Formula & Functional & Remark & Work of separation [J/m²] \\
\hline
Ni(001) deposited on La$_{2}$O$_{3}$(0001) & ML-r2SCAN+rVV10 & this method failed a lab check & 1.5 \\
Au(001) deposited on CaWO$_{4}$(112) & ML-r2SCAN+rVV10 & this method failed a lab check & 0.5 \\
Re(0001) deposited on Y$_{2}$Si$_{2}$O$_{7}$(110) & ML-r2SCAN+rVV10 & this method failed a lab check & 1.2 \\
Li(110) deposited on rutile-structured TiO$_{2}$(110) & ML-r2SCAN+rVV10 & this method failed a lab check & 2.5 \\
Mo(110) deposited on CoSi(110) & ML-r2SCAN+rVV10 & this method failed a lab check & 4.3 \\
W(110) deposited on YVO$_{4}$(100) & ML-r2SCAN+rVV10 & this method failed a lab check & 1.4 \\
Ni(111) on Li3PO4(110) (lithiophosphate structure) & ML-r2SCAN+rVV10 & this method failed a lab check & 0.6 \\
Ag(001) deposited on LiCl(001) & ML-r2SCAN+rVV10 & this method failed a lab check & 0.4 \\
Co(0001) on Li-ended LiAlO2(101) (γ-LiAlO2 structure) & ML-r2SCAN+rVV10 & this method failed a lab check & 0.8 \\
Co(0001) deposited on MoN-ended MoN(11$\bar{2}$0) & ML-r2SCAN+rVV10 & this method failed a lab check & 3.6 \\
Co(0001) on HfO2(110) (polar orthorhombic hafnia structure) & ML-r2SCAN+rVV10 & this method failed a lab check & 1.8 \\
TiN(001) deposited on LaB$_{6}$(111) & ML-r2SCAN+rVV10 & this method failed a lab check & 1.2 \\
Au(111) on SnO2(101) (rutile structure) & ML-r2SCAN+rVV10 & this method failed a lab check & 1.1 \\
K(110) deposited on MoB(112) & ML-r2SCAN+rVV10 & this method failed a lab check & 1.2 \\
Cu(111) deposited on Ta-ended Ta$_{2}$AlC(0001) & ML-r2SCAN+rVV10 & this method failed a lab check & 4.4 \\
Li(110) deposited on Nb-ended Nb$_{2}$AlC(0001) & ML-r2SCAN+rVV10 & this method failed a lab check & 2.2 \\